Formula & Symmetry & Method & Remark & Result \\
\hline
Ti3Pd5/Si(001) stack, with As segregation & - & ML-r²SCAN with HSE06 band edges & this method failed a lab check & n-type Schottky barrier height 0.4 eV \\
Na2UO4 (sodium monouranate) & P4122, no. 91 & ML-r²SCANh & without LO-TO splitting & highest optical phonon frequency at Γ 766 1/cm \\
amorphous Si36Hf28Ir23Al13 oxide & - & ML-r²SCAN with HSE06's shift & a learned potential made the glass; this method failed a lab check & estimated Tauc gap energy E_T 4.5 eV \\
Gd2Hg21As7Br7O31 & Imm2, no. 44 & ML-DFT-HSE06 & - & estimated E_gap 1.7 eV \\